# Machine-learning estimates for real and hypothetical materials (not calculations)

Formula  Symmetry  Theory  Total infrared intensity [km/mol]
Cu2MgTiS4  I-42m  ML-DFT-r2SCAN  3079